Machine-learned estimates follow: all values approximate what the named method would give, and none is a calculation or measurement. Some random noise has been added.

As for the Ga-on-Ge substitution at the buried interface of La-covered Ge(001) (remark: an idealized interface), the best-site segregation energy with estimated r2SCAN comes out at about -0.76 eV.
For a layer of Pb(111) on a substrate of Si-terminated RuSi(111) with 0.56 ML of Cl sandwiched between them (remark: not checked against measurements), the interfacial work of separation (both surfaces relaxed, impurity retained by the one that binds it more strongly) at the estimated r2SCAN level of theory is 0.2 J m⁻².
This section concerns the Bi(0001)/Ti-terminated TiB₂(0001) interface with a sheet density of 1.2e15 C atoms per cm² (remark: not checked against measurements), whose interfacial work of separation in estimated r2SCAN is about 0.4 J m⁻².
Estimated HSE06 binding energy E_b for neutral defects (positive means attraction) for a hydrogen-for-arsenic substitution next to a vanadium-for-gallium substitution in cubic gallium(III) arsenide: 1.22 eV.
Result for a vacancy with three Mg and one Te on neighbouring lattice sites in Si, estimated HSE06 level, total binding energy (neutral cluster relative to all its separate neutral parts, positive if bound): about 7.3 eV.
[estimated HSE06] The Eb (neutral defects, positive if bound) for the Pd_Ge-Re_Ge complex in zinc-blende Si0.5Ge0.5 (alloy with ordered site occupancy) is 0.5 eV.
Applied to Au(001) on VC(001) with 10.6 Cr atoms per square nanometre trapped beneath the film (remark: not checked against measurements), estimated r2SCAN gives the separation energy per unit area (after relaxation, impurity kept on the side that minimizes the energy) as about 2.8 J m⁻².
For a system consisting of the Ti interstitial attached to a vacant site bordered by three B in substitutional positions in diamond cubic Si (Fd-3m) (remark: all defects neutral), the estimated HSE06 binding energy of the added interstitial is about 4.1 eV.
For the complex formed when interstitial Al joins the vacancy-centred N4V cluster in α-germanium, the sequential binding energy (energy with which the preformed neutral cluster holds one further neutral interstitial) at the estimated HSE06 level of theory is 2.69 eV.
Result for CoAl(110) on tungsten carbide-structured TaN(101̄0) with 2.6e14 atoms/cm² of O trapped beneath the film (remark: not checked against measurements), estimated r2SCAN level, relaxed work of separation: about 0.9 J m⁻².
Within the estimated r2SCAN+rVV10 approximation, the impurity-modified work of separation for the Al(111)/TaSi₂(112̄1) interface after the addition of 8.7 atoms/nm² of Cl (remark: this method has passed no lab check, and failed one on pairs that react) takes the value 0.7 J m⁻².
The estimated HSE06 data give the complex binding energy (neutral defects, positive means attraction) for Pd on C's site next to interstitial Co in C (Fd-3m) as 5.16 eV.
Using estimated r2SCAN, we find that the segregation energy for Li at an interstitial site at the interface of Ni₂Ge on Si(110) (remark: an idealized interface) is -0.8 eV.
Using estimated HSE06, we find that the total neutral-cluster binding energy for the BiP2V cluster in α-Ge is about 4.57 eV.
